crystal  symmetry  functional  effective mass of electrons [m_0]
Sr3Re3ClO12F2  No. 7  ML-DFT-r2SCAN  13.1